Surrogate-model predictions

We ran surrogate r2SCAN+rVV10 on a film of cubic MnSe (100) on tetragonal Sr2TiO4 (001) and found that its work of separation is 1.27 J/m².
We ran surrogate r2SCAN+rVV10 on a film of L10 NbIr (100) on rhombohedral MoS2 (0001) (remark: this method failed a lab check: work of separation) and found that its work of separation is 1.9 J/m².